# A fitted model's guesses for possibly hypothetical materials

[ML-r²SCAN] Fe5V2P2O16 (P1): formation energy = -2.08 eV per atom
[ML-HSE06] Ba2IrO5 (Pnma), (001) surface, from the bulk band edges: E_vac − E_VBM = 4.38 eV
[ML-r²SCAN] Sr2AgAu6Al (C2/m): estimated bandgap energy = 0.00 eV
[ML-r²SCAN] HfCu2Te2Se (C2/m): valence-band hole effective mass = 0.39 mₑ
[ML-HSE06] Mn2Pa2O7 (C2/m), (31-1) surface, from the bulk band edges: E_vac − E_VBM = 5.97 eV
[ML-r2SCAN+rVV10] CaAs2O6 (P-31m), (0001) face: E_surf = 1.24 J/m2
[ML-r²SCAN] La2Rh (I4/mmm) (remark: without LO-TO splitting): highest optical phonon frequency at Γ = 119 cm⁻¹
[ML-r2SCAN+rVV10] HgMgCa5S2I8 (P-1) (remark: without LO-TO splitting): highest optical phonon frequency at Γ = 310 cm⁻¹
[ML-r2SCAN with hybrid band edges] GaN with an a-MgSiO3 overlayer (remark: a learned potential made the glass; this method failed a lab check): ΔEc (insulator minus the semiconductor) = 3.03 eV
[ML-r²SCAN] Rb2TeS4 (C2/m), (001) surface, from the bulk band edges: E_vac − E_VBM = 4.26 eV
[ML-r²SCAN] CaLaNi (Pnma), neutral La vacancy, La-rich: E_f = 1.79 eV
[ML-HSE06] SnZnCu2SeS3 (P1), tin monovacancy (VSn) (remark: further charges may be stable): charge-state transition level (1+/0) referenced to the VBM = 0.51 eV
[ML-HSE06] In2Ba2SiO7 (P21), (001) face, from the bulk band edges: E_vac − E_VBM = 6.23 eV
[ML-r2SCAN+U] Sr5Cr3F19 (P1): electron band mass = 14.2 mₑ
[ML-r²SCAN] ZnAs2 (P21/c), (111) face: E_surf = 0.56 J/m2
[ML-HSE06] Cd2Ge2As3P (C2): electronic part of the relative permittivity (εel) = 11.9
[ML-r²SCAN] interface between crystalline Ta3IrN4 and a-ZrO2 (remark: a learned potential made the glass; this method failed a lab check): eWF = 4.46 eV
[ML-HSE06] TiZr2ThO8 (P1): electronic part of the relative permittivity (εel) = 4.63
[ML-r²SCAN] MgSiP2 (I-42d): high-frequency dielectric constant ε∞ (r2SCAN) = 7.73
[ML-r2SCAN+rVV10] Ta-terminated TaN(10−12) (tungsten carbide structure)–Pt(111) interface (remark: this method failed a lab check): work of separation W_sep = 5.33 J/m2
[ML-r2SCAN+rVV10 with HSE06 band edges] WC-type MoP(10-10) on top of cubic SiC2N4(100) (remark: this method failed a lab check): n-type Schottky barrier height = 3.35 eV
[ML-r²SCAN] interface between FeCu and a-ZrO2 (remark: a learned potential made the glass; this method failed a lab check): eWF = 4.12 eV
[ML-r²SCAN] Au9WCo8NbSc9 (Pm): estimated bandgap energy = 0.00 eV
[ML-r²SCAN] SnRbPS4 (P21/m), (100) face, from the bulk band edges: E_vac − E_VBM = 5.05 eV
[ML-r2SCAN+rVV10 with HSE06 band edges] GaS2 (P1), Ga vacancy (remark: further charges may be stable): charge-state transition level (0/1-) referenced to the VBM = 0.64 eV
[ML-r2SCAN+U] IrGdO5As (Pnma), neutral oxygen monovacancy (VO), in the oxygen-rich limit: E_f = 2.64 eV
[ML-r2SCAN+rVV10 with HSE06 band edges] 1L-GaSe/NbN(100) interface (remark: this method failed a lab check): n-type Schottky barrier height = 0.38 eV
[ML-r2SCAN+U] KBa5Fe7O16 (Pmna): formation energy = -2.25 eV per atom
[ML-r2SCAN with HSE06 band edges] interface between Pd and diamond(111) (remark: this method failed a lab check): n-type Schottky barrier height = 4.09 eV
[ML-r2SCAN+rVV10 with HSE06 band edges] 1L-ZrSe2/Ir(111) interface (remark: this method failed a lab check): n-type Schottky barrier height = 0.47 eV
[ML-r²SCAN] Ga28Si7P3C28N5 (R32): estimated bandgap energy = 1.19 eV
[ML-r2SCAN+rVV10 on a learned potential's paths] CaO (Fm-3m), Ca_i migration, ion charge: 2, path: the easiest: activation energy for migration = 0.79 eV